Surrogate-model predictions

Task: estimate the ML-r2SCAN+rVV10 result for NbN(10-12) [P-6m2] deposited on CaSe(100) [Fm-3m] (remark: this method failed a lab check: work of separation).
Answer: W_sep 1.84 J m-2

Task: estimate the ML-r2SCAN+rVV10 result for Al(110) [Fm-3m] deposited on In6S7(100) [P2_1/m] (remark: this method failed a lab check: work of separation).
Answer: W_sep 1.26 J m-2

Task: estimate the ML-r2SCAN+rVV10 result for the Zr-ended CaZrO3(010)/RuAl(110) interface (remark: this method failed a lab check: a work of adhesion's change between two substrates).
Answer: W_sep 1.65 J m-2

Task: estimate the ML-r2SCAN+rVV10 result for Na(100) [Im-3m] deposited on NiAs(10-10) [P6_3/mmc].
Answer: W_sep 1.46 J m-2

Task: estimate the ML-r2SCAN+rVV10 result for TiAl(110) [P4/mmm] deposited on Rb2TeCl6(110) [Fm-3m] (remark: this method failed a lab check: work of separation).
Answer: W_sep 1.47 J m-2

Q: What does ML-r2SCAN+rVV10 give for K2SO4(001) [Pnma] deposited on CsPbCl3(100) [Pm-3m]?
A: The W_sep is 0.35 J m-2.

Q: What does ML-r2SCAN+rVV10 give for NbAs2(20-1) [C2/m] deposited on TiSi2(001) [Cmcm]?
A: The W_sep is 2.53 J m-2.

Task: estimate the ML-r2SCAN+rVV10 result for Nb3Pt(110) [Pm-3n] deposited on SrH2(100) [Pnma] (remark: this method failed a lab check: work of separation).
Answer: W_sep 2.14 J m-2

Task: estimate the ML-r2SCAN+rVV10 result for Al(111) [Fm-3m] deposited on AgGaS2(103) [I-42d] (remark: this method failed a lab check: work of separation).
Answer: W_sep 1.17 J m-2

Task: estimate the ML-r2SCAN+rVV10 result for P-3m1 La2O2S(0001) on Pca21 HfO2(100).
Answer: W_sep 1.71 J m-2

Q: What does ML-r2SCAN+rVV10 give for the Y2SiO5(001)/Ca(111) interface (remark: this method failed a lab check: a work of adhesion's change between two substrates)?
A: The W_sep is 1.12 J m-2.

Task: estimate the ML-r2SCAN+rVV10 result for Co2FeGa(111) [Fm-3m] deposited on NiGe(101) [Pnma].
Answer: W_sep 3.94 J m-2

Task: estimate the ML-r2SCAN+rVV10 result for LiTl(110) [Pm-3m] deposited on Pd20Te7(11-20) [R-3].
Answer: W_sep 1.88 J m-2

Q: What does ML-r2SCAN+rVV10 give for Na(110) on TiSi-ended Ti5Si3(0001) (Mn5Si3 structure) (remark: this method has passed no lab check, and failed one on pairs that react)?
A: The W_sep is 1.21 J m-2.

Q: What does ML-r2SCAN+rVV10 give for Pbcn W2C(101) on P63mc CdS(10-10) (remark: this method failed a lab check: work of separation)?
A: The W_sep is 2.28 J m-2.

Q: What does ML-r2SCAN+rVV10 give for ScS(100) [Fm-3m] deposited on LaZn(100) [Pm-3m]?
A: The W_sep is 1.6 J m-2.